β-Ga₁.₅Al₀.₅O₃/β-Al₀.₇₅In₀.₅Ga₀.₇₅O₃ interface grown on β-AlIn₀.₅Ga₀.₅O₃(001) by an ML model of a dielectric-dependent hybrid+SOC (remark: this method failed a lab check) => Ec(β-Al₀.₇₅In₀.₅Ga₀.₇₅O₃) - Ec(β-Al₀.₅Ga₁.₅O₃) -0.24 eV
LaZnGeO [#129] by ML-HSE06 => predicted Eg 0.00 eV
Tl₃SbSe₃ [#198] by ML-r2SCAN+rVV10 => compression modulus 22.3 GPa
Pb₃ZrO₅ [#25] by ML-r2SCAN => clamped-ion permittivity ε∞ computed with the r2SCAN functional 5.68
HgSbS [R3m] by ML-HSE06 => predicted Eg 0.57 eV
Ni₃Rh₂Pt₆ [#2] by ML-r2SCAN => intrinsic resistivity at 300 K 18.2 μΩ-cm
Li₃InS₃ [#14], (010) slab by ML-r2SCAN => E_vac − E_VBM 6.00 eV
Pb₂HgO₂Br₂ [#12] by ML-DD-r2SCANH with spin-orbit coupling => predicted Eg 3.28 eV
Hf₃SiO₈ [#121], vacancy-mediated Hf self-diffusion, ion charge: 4, path: the easiest by ML-r2SCAN on a learned potential's paths => Em 2.97 eV
Ge2Se3O8 [P4/m] by ML-r2SCAN => compression modulus 32.8 GPa
HoSc₂Ta₂Pt₂ [#123] by ML-r2SCAN (remark: 4f levels left out) => predicted Eg 0.00 eV
amorphous Ge36Te46S18 by ML-r2SCAN (remark: a learned potential made the glass) => static relative permittivity εr 20.4